Learned estimates of DFT results (not calculations):

Compound  Space group  System  Method  Remark  Result
FrCsLi2Cd4F12  P21  -  ML-HSE06 hybrid DFT  -  estimated bandgap 5.47 eV
triclinic Ag2VO2(AsO4)  P-1  O(i)  ML-HSE06 hybrid DFT  further charges may be stable  (+1/0) donor level above the valence band 0.60 eV
monoclinic Ba2GaTaO6  Cm  -  ML-r2SCAN meta-GGA  -  formation energy from the elements -2.99 eV atom⁻¹
Lu3Sr/SiO2 stack  -  -  ML-r2SCAN meta-GGA  a learned potential made the glass; this method failed a lab check  effective metal work function 2.95 eV
B8C3N4  R-3m  (10-11) surface  ML-r2SCAN meta-GGA  -  surface energy per unit area 2.62 J/m²
trigonal ordered BaIn0.5Ga0.5Ge  P-3  -  ML-r2SCAN meta-GGA  -  formation energy from the elements -0.59 eV atom⁻¹
Ba0.5Sr0.5Zr0.5Hf0.5O3/LaScO3 heterojunction on Ba0.5Pb0.5Hf0.25Sn0.75O3(001)  -  -  an ML model of a dielectric-dependent hybrid + spin-orbit coupling  this method failed a lab check  Ec(LaScO3) - Ec(Ba0.5Sr0.5Zr0.5Hf0.5O3) 0.73 eV
monoclinic SrZnAl2S5  P21/c  -  ML-r2SCAN+rVV10  -  shear modulus μ 23.1 GPa